Estimates, from a fitted model

# ML-estimated Debye temperature Θ_D [kelvin]; ML-estimated bulk modulus K [GPa]; ML-estimated room-temperature thermal conductivity [W/(m K)]; ML-estimated formation enthalpy [eV atom⁻¹]
CrSiRh = 470, 180, 8, -0.56
Mo0.6Rh0.4 = 400, 270, 27, -0.11
Ho3Mo7 = 290, 150, 26, -0.01
CaSiP = 430, 60, 13, -0.80
ErHgCu4 = 260, 110, 32, -0.26
Zn3Fe2Si6O18 = 570, 130, 4.2, -2.62
SrSc2Si2 = 400, 64, 3.6, -0.71
PdV2Ga4 = 370, 130, 3.6, -0.34